Estimates for ideal, clean interfaces

With surrogate r2SCAN+rVV10, we obtain for tetragonal MoO2 (001) on Ti3Se4 (10-10) a work per unit area to separate the interface into two free surfaces of 2 J m-2.

Calculations on YPt3 (110) on AlAs (110) with surrogate r2SCAN+rVV10 (remark: this method failed a lab check: work of separation) yield a work per unit area to separate the interface into two free surfaces of 3.1 J m-2.

With surrogate r2SCAN+rVV10, we obtain for Pm-3m YMg(110) on F-43m ScAuSn(100) (remark: this method failed a lab check: work of separation) a work per unit area to separate the interface into two free surfaces of 2.1 J m-2.

Calculations on TaSi2 (0001) on SnSe (100) [Pnma] with surrogate r2SCAN+rVV10 (remark: this method failed a lab check: work of separation) yield a work per unit area to separate the interface into two free surfaces of 1.1 J m-2.

Calculations on CuS2 (110) on Cu3TaSe4 (110) with surrogate r2SCAN+rVV10 (remark: this method failed a lab check: work of separation) yield a work per unit area to separate the interface into two free surfaces of 0.9 J m-2.

Calculations on AgScO2 (11-20) on V2O5 (001) with surrogate r2SCAN+rVV10 yield a work per unit area to separate the interface into two free surfaces of 0.6 J m-2.

Calculations on Fe2B (001) on Ru2Si (010) with surrogate r2SCAN+rVV10 yield a work per unit area to separate the interface into two free surfaces of 4.7 J m-2.

With surrogate r2SCAN+rVV10, we obtain for TiC (100) on RbLaSe2 (10-14) (remark: this method failed a lab check: work of separation) a work per unit area to separate the interface into two free surfaces of 0.6 J m-2.

Calculations on hexagonal Co (0001) on HfH2 (112) with surrogate r2SCAN+rVV10 yield a work per unit area to separate the interface into two free surfaces of 3.2 J m-2.

Calculations on Pm-3m NbIr3(100) on P-3m1 Ba3MgNb2O9(01-11) with surrogate r2SCAN+rVV10 (remark: this method failed a lab check: work of separation) yield a work per unit area to separate the interface into two free surfaces of 3.3 J m-2.

Calculations on TiAl (101) on ScRh3 (100) with surrogate r2SCAN+rVV10 yield a work per unit area to separate the interface into two free surfaces of 5.3 J m-2.

Calculations on Cr2AlC (0001) on HoTl (110) with surrogate r2SCAN+rVV10 yield a work per unit area to separate the interface into two free surfaces of 3.3 J m-2.

With surrogate r2SCAN+rVV10, we obtain for I41/amd ThCl4(101) on P213 RuGe(110) a work per unit area to separate the interface into two free surfaces of 0.3 J m-2.

Calculations on VB2 (10-12) on TmAu (110) with surrogate r2SCAN+rVV10 yield a work per unit area to separate the interface into two free surfaces of 3.2 J m-2.

With surrogate r2SCAN+rVV10, we obtain for P-4m2 AlInAs2(100) [zincblende (110)] on I4/mmm Ba2ZrO4(001) a work per unit area to separate the interface into two free surfaces of 0.6 J m-2.

With surrogate r2SCAN+rVV10, we obtain for Ag (100) on ZnRh2O4 (110) (remark: this method failed a lab check: work of separation) a work per unit area to separate the interface into two free surfaces of 1.9 J m-2.

Calculations on TiTe2 (0001) on AlP (111)B with surrogate r2SCAN+rVV10 (remark: this method failed a lab check: work of separation) yield a work per unit area to separate the interface into two free surfaces of 0.2 J m-2.

Calculations on Pbam Ru5Si3(100) on I4/m Ti4O5(100) with surrogate r2SCAN+rVV10 yield a work per unit area to separate the interface into two free surfaces of 3.6 J m-2.

Calculations on P-3m1 Sc2C(0001) on P63/mmc AlTi4N3(0001) with surrogate r2SCAN+rVV10 yield a work per unit area to separate the interface into two free surfaces of 3.1 J m-2.

Calculations on SnF3 (110) on HfO2 (010) [Pbca] with surrogate r2SCAN+rVV10 yield a work per unit area to separate the interface into two free surfaces of 1.5 J m-2.

With surrogate r2SCAN+rVV10, we obtain for MoSi2 (001) on IrSi (101) a work per unit area to separate the interface into two free surfaces of 3.3 J m-2.

With surrogate r2SCAN+rVV10, we obtain for YbPd (111) on Cr (111) a work per unit area to separate the interface into two free surfaces of 2.8 J m-2.

Calculations on Ti3AlN (100) on orthorhombic SrZrO3 (010) with surrogate r2SCAN+rVV10 (remark: this method failed a lab check: work of separation) yield a work per unit area to separate the interface into two free surfaces of 2.9 J m-2.

Calculations on AlNbO4 (110) on TiO2 (101) [I41/amd] with surrogate r2SCAN+rVV10 yield a work per unit area to separate the interface into two free surfaces of 0.9 J m-2.

With surrogate r2SCAN+rVV10, we obtain for YNi2 (100) on Si2N2O (110) (remark: this method failed a lab check: work of separation) a work per unit area to separate the interface into two free surfaces of 3.7 J m-2.

Calculations on hexagonal NbN (10-11) on Zr5Te6 (10-11) with surrogate r2SCAN+rVV10 yield a work per unit area to separate the interface into two free surfaces of 1.9 J m-2.

Calculations on NbGe2 (10-11) on PtSb (10-10) with surrogate r2SCAN+rVV10 yield a work per unit area to separate the interface into two free surfaces of 1.8 J m-2.

With surrogate r2SCAN+rVV10, we obtain for SrMg2As2 (10-11) on MgO (100) a work per unit area to separate the interface into two free surfaces of 0.5 J m-2.

With surrogate r2SCAN+rVV10, we obtain for MoN (10-10) on Hf3Si2 (100) a work per unit area to separate the interface into two free surfaces of 3.8 J m-2.

Calculations on Pt3Sn (111)/orthorhombic perovskite-structured SrHfO3 (001) with surrogate r2SCAN+rVV10 (remark: this method failed a lab check: a work of adhesion's change between two substrates) yield a reversible work per unit area to separate the interface into two free surfaces of 1.2 J m-2.

Calculations on MoP2 (010) on trigonal SiO2 (10-10) with surrogate r2SCAN+rVV10 (remark: this method failed a lab check: work of separation) yield a work per unit area to separate the interface into two free surfaces of 1.8 J m-2.

Calculations on YCu5 (10-10) on MgPd (100) with surrogate r2SCAN+rVV10 yield a work per unit area to separate the interface into two free surfaces of 3.5 J m-2.